# Values estimated by a neural network (not simulated directly)

[ML-r²SCAN] Zn4GaSb5Pd [P4/mmm, no. 123]: ρ = 6.80 g/cm3
[ML-r²SCAN+rVV10 with HSE06 band edges] BaMg2P2(10-11)/Ge4As2Te7(0001) junction: conduction band offset (BaMg2P2 relative to Ge4As2Te7) = 1.44 eV